Estimates for ideal, clean interfaces

the Pnnm OsSb₂(101)/I4/mmm K₂UO₄(001) interface was studied in ML-predicted r²SCAN+rVV10, where its work of separation (WoS) equals 0.4 J m-2.